Properties predicted by machine learning for real and hypothetical materials (not first-principles results).

When the tetragonal ZrCrN (0 0 1) surface (P4/nmm, #129) is calculated with ML-RPBE, the RPBE adsorption energy of N is 1.30 eV. We ran ML-DFT-r2SCAN on the tetragonal Mg₆In₂Sn (1 0 0) surface (P4₂/mnm, #136) and found that its energy of fluorine adsorption with the regularized-restored SCAN (r²SCAN) functional is -2.42 eV. When PrMg₂(100) (Fd3̄m)/SnO₂(110) (P4₂/mnm) is calculated with ML-r2SCAN+rVV10 (remark: this method failed a lab check), the work of separation W_sep is 3.23 J/m^2. When LiKBeBr4 (P21/m) is calculated with ML-r2SCAN+rVV10, the conduction-band effective mass is 0.38 mₑ. We ran ML-r2SCAN+rVV10 on monoclinic BiIrTe₃ (P2₁/m, #11) and found that its enthalpy of formation is -0.20 eV atom⁻¹. We ran ML-r2SCAN+rVV10 on Ga₀.₇₆La₀.₂₄O₁.₅ glass (remark: a learned potential made the glass) and found that its mass per unit volume is 5.48 g/cm³. We ran ML-DFT-HSE06 on a Sb substitutional on Te in cubic Ba₂CaTeO₆ (Fm3̄m, #225) (remark: further charges may be stable) and found that its ε(1+/0) − Ev is 0.50 eV. When orthorhombic LaCuNb₂C₄ (Cmcm, #63) is calculated with ML-DFT-r2SCAN, the predicted VBM–CBM gap is 0.00 eV. We ran ML-DFT-r2SCAN on tetragonal K₄YBiP₂C₂O₁₄ (I4mm, #107) and found that its enthalpy of formation is -2.28 eV atom⁻¹. We ran ML-DFT-r2SCAN on monoclinic CaZn₂F₆ (C2/m, #12) (temperature: 300 K) and found that its isotopically pure lattice thermal conductivity is 3.20 W/m-K. We ran ML-r2SCAN+rVV10 on As₁₅Ge₂₃Se₆₂ glass (remark: a learned potential made the glass) and found that its mass per unit volume is 4.24 g/cm³. When orthorhombic MoAlGe (Cmcm, #63) is calculated with ML-DFT-r2SCAN, the B0 is 170 GPa. When the trigonal CsKMg₉Rh₉ (0001) surface (P3̄, #147) is calculated with ML-r2SCAN+rVV10, the WF is 2.17 eV. When monolayer PdSe2 on VSe2 is calculated with ML-r2SCAN+rVV10 with HSE06 band edges (remark: this method failed a lab check), the n-SBH is 1.44 eV. We ran ML-r2SCAN+rVV10 on the monoclinic Bi₄Al₄O₄S₅ (0 0 1) surface (P2/m, #10) and found that its WF is 4.76 eV. When Na2Ga4O7 (P-31m) is calculated with ML-DFT-r2SCAN, the B0 is 133 GPa. We ran ML-DFT-r2SCAN on monoclinic ZrCoGe₂ (P2₁/m, #11) and found that its B0 is 141 GPa. When Pd(001) on Nb₂O₅(111) is calculated with ML-r2SCAN+rVV10 with HSE06 band edges, the n-SBH is 0.92 eV. We ran an ML model of a dielectric-dependent hybrid with spin–orbit coupling on the K₀.₅Ag₀.₅NbO₃/KNb₀.₅Sb₀.₅O₃ interface, (001) orientation, at the in-plane lattice constant of BaSnO₃ (remark: this method failed a lab check) and found that its valence band offset Ev(K₀.₅Ag₀.₅NbO₃) − Ev(KNb₀.₅Sb₀.₅O₃) is 0.53 eV. We ran ML-PBE0 on CaSnF6 (R-3) and found that its predicted VBM–CBM gap is 9.17 eV. When H in an interstitial position in triclinic RbSbTeSe (P1, #1) (in the growth environment that most promotes this defect) is calculated with ML-r2SCAN+rVV10 with HSE06 band edges (remark: further charges may be stable), the E_form (EF at midgap) is 1.31 eV. We ran ML-r2SCAN+rVV10 with HSE06 band edges on the LiO(112̄0) (P6₃/mmc)/C(110) (Fd3̄m) interface and found that its valence band offset Ev(LiO) − Ev(C) is -0.50 eV. We ran ML-r2SCAN+rVV10 on orthorhombic BaCdSiS₄ (Ama2, #40) and found that its G is 18.1 GPa. When the tetragonal MgNi₂Al₂ (1 0 0) surface (I4/m, #87) is calculated with ML-RPBE, the RPBE adsorption energy of H is -0.30 eV. We ran ML-r2SCAN+rVV10 on Ge₄₅Se₁₅Te₄₀ glass (remark: a learned potential made the glass) and found that its mass per unit volume is 5.29 g/cm³. When hexagonal GdI₃ (gadolinium(III) iodide) (P6₃/m, #176) is calculated with ML-r2SCAN and r2SCAN+rVV10, the high-frequency dielectric constant ε∞ is 5.00. When As₆Se₄₁W₂₀Zr₃₃ glass is calculated with ML-r2SCAN+rVV10 (remark: a learned potential made the glass), the formation energy relative to the pure elements is -0.82 eV atom⁻¹. We ran ML-r2SCAN+rVV10 with HSE06 band edges on R-3m KTbS2(0001) on P42/mmc PtS(100) (remark: 4f levels left out) and found that its valence band offset Ev(KTbS₂) − Ev(PtS) is 0.02 eV. When orthorhombic ScTiGa₂Ir₂ (Pnma, #62) is calculated with ML-DFT-r2SCAN, the G is 49.0 GPa. We ran ML-r2SCAN+rVV10 on tetragonal Tl₂TaSeCl₅ (I4mm, #107) and found that its enthalpy of formation is -1.38 eV atom⁻¹. When As₃₉S₂₁Sb₄₀ glass is calculated with ML-DFT-r2SCAN (remark: a learned potential made the glass), the low-frequency dielectric constant is 28.7. We ran ML-r2SCAN+rVV10 with HSE06 band edges on the Mo(100)–1L-h-BN interface (remark: this method failed a lab check) and found that its n-SBH is 1.91 eV.